# Output of a DFT surrogate for possibly hypothetical materials (not first-principles results)

formula & space group & system & method & remark & result \\
\hline
YIn3 on AlGaSb2(001) & - & - & ML-r2SCAN with HSE06 band edges & this method failed a lab check & n-type Schottky barrier 0.19 eV \\
AuSi₂P₃ & Imm2 & (Au_Si + Si_Au) defect complex, charge: 0 & ML-r²SCAN & - & site-exchange energy for two neighboring atoms 1.64 eV \\
amorphous indium germanium oxide (Ge/(In+Ge) = 0.25) & - & - & ML-r²SCAN & a learned potential made the glass & static dielectric constant 14.4 \\
As₅N₆ & P6₃/mcm & (11-22) surface & ML-GGA-PBEsol & - & WF 5.01 eV \\